Rough figures, taken from calculations and perturbed at random

At the approximate HSE06 level, the +1 state of Cr atom at an interstitial site in GaP (zinc-blende, unpaired electrons: 5) shows an energy barrier for diffusion (excluding formation) (in all three dimensions) of 0.9 eV.

According to approximate r2SCAN, the interstitial As atom in the -1 charge state in BeO (space group P63mc) (wurtzite) has a migration barrier (in all three dimensions) of 0.81 eV.

At the approximate r2SCAN level, Ni(i) with charge +1 in ZnSe (space group F-43m) (zinc-blende, unpaired electrons: 1) (remark: The search reached its limit of time before it had tried every likely hop, so a lower path is likelier than usual) shows a migration barrier (in all three dimensions) of 0.26 eV.

According to approximate HSE06, He atom at an interstitial site carrying total charge 0 in Sc2O3 (space group Ia-3) (bixbyite) has an activation energy for migration (in all three dimensions) of 1.49 eV.